{"compound": "La2Ir7In intermetallic", "space_group": "P-4m2", "method": "ML-r2SCAN meta-GGA", "E [GPa]": 162}
{"compound": "Ca2Ag3Zn", "space_group": "Fmmm", "method": "ML-r2SCAN meta-GGA", "real part of the dielectric constant at a wavelength of 633 nm": -12.7}
{"compound": "UInSeNO5", "space_group": "P-1", "method": "ML-r2SCAN+rVV10 shifted to the HSE06 gap", "energy at which direct absorption first reaches 1 per micrometre [eV]": 3.69}
{"compound": "Ge0.875Sn0.125/Si0.59375Ge0.34375Sn0.0625 on In0.25Ga0.75As(001)", "method": "ML-HSE06 + spin-orbit coupling", "estimated band gap of Ge0.875Sn0.125 [eV]": 0.289}
{"compound": "SrPd7Ge2", "space_group": "I4/mmm", "method": "ML-r2SCAN meta-GGA", "plasma frequency along the direction where it is highest [eV]": 3.95}
{"compound": "PtCuMg2 intermetallic", "space_group": "I4/mmm", "method": "ML-r2SCAN meta-GGA", "reflectance (λ = 650 nm) [%]": 77.3}
{"compound": "WFeAs2 (tungsten iron arsenide)", "space_group": "P2_1/m", "method": "ML-r2SCAN meta-GGA", "E_coh per atom [eV per atom]": 4.63}
{"compound": "La3ErO6 (lanthanum erbium oxide)", "space_group": "R-3", "method": "ML-r2SCAN shifted to the HSE06 gap", "energy at which direct absorption first reaches 1 per micrometre [eV]": 5.69}
{"compound": "Y4ZrSb5 (yttrium zirconium antimonide)", "space_group": "Immm", "method": "ML-r2SCAN+rVV10", "resistivity scaling figure of merit ρλ for the best axis [×10⁻¹⁶ Ω m²]": 32.9}
{"compound": "KBiIn4Te8", "space_group": "R3m", "method": "ML-r2SCAN meta-GGA", "estimated band gap with SOC [eV]": 0.04}
{"compound": "V9Co3Sb5As3Pt4", "space_group": "P2_1/m", "method": "ML-DFT (PBEsol)", "density [g/cm^3]": 9.8}
{"compound": "W2Ni3Au intermetallic", "space_group": "P4/mmm", "method": "ML-r2SCAN meta-GGA", "ε″(633 nm)": 24.7}
{"compound": "MnZr2PaO8 (manganese zirconium protactinium oxide)", "space_group": "C2/m", "system": "at a temperature of 300 K", "method": "ML-r2SCAN+U", "frequency at which the normalised accumulated lattice thermal conductivity reaches 90% [cm-1]": 254}
{"compound": "CaY2Si4Ag2", "space_group": "C2/m", "method": "ML-r2SCAN meta-GGA", "speed of longitudinal sound waves [km/s]": 5.56}
{"compound": "SrGe2In2", "space_group": "I4/mmm", "method": "ML-r2SCAN meta-GGA", "net spin moment [μB per atom]": 0.000}
{"compound": "ZrNi4Au intermetallic", "space_group": "F-43m", "method": "ML-r2SCAN meta-GGA", "mean sound speed [km/s]": 3.28}